Estimates, from a fitted model

Columns: ML-estimated formation enthalpy per atom [eV per atom]; ML-estimated bulk modulus [GPa]
Rb2NbF7 = -3.27, 19
RuSb3 = -0.23, 100
Zn2CoSb6 = -0.14, 69
Sn(SO4)2 = -1.52, 36
RbAgSe = -0.79, 28
NdFe0.2Co0.8O2.985 = -2.62, 170
Eu2NI (R-3m) = -1.51, 45
HoNO4 = -1.78, 90